Estimates for ideal, clean interfaces

1. Pm-3n V3Sb(111) on Fm-3m Ag(100): ML-r2SCAN+rVV10 work of separation 2.38 J m⁻²
2. MgB2(0001) [P6/mmm] deposited on MgSiAs2(100) [I-42d]: ML-r2SCAN+rVV10 (remark: this method failed a lab check: work of separation) work of separation 2.08 J m⁻²
3. ZnGeN2(010) [Pna2_1] deposited on BaO2(001) [I4/mmm]: ML-r2SCAN+rVV10 work of separation 1.34 J m⁻²
4. LaZn(100) [Pm-3m] deposited on Ag2F(10-10) [P-3m1]: ML-r2SCAN+rVV10 work of separation 3.53 J m⁻²
5. P6/mmm NbAu2(11-20) on P-3m1 SnS2(0001): ML-r2SCAN+rVV10 (remark: this method failed a lab check: work of separation) work of separation 1.31 J m⁻²
6. Zr(0001) [P6_3/mmc] deposited on Ti3InN(111) [Pm-3m]: ML-r2SCAN+rVV10 work of separation 3.69 J m⁻²
7. P6/mmm YSi2(11-20) on Im-3m Nb(110): ML-r2SCAN+rVV10 work of separation 3.19 J m⁻²
8. ScB2(10-11) [P6/mmm] deposited on Pd13Te3(111) [Fd-3m]: ML-r2SCAN+rVV10 work of separation 3.58 J m⁻²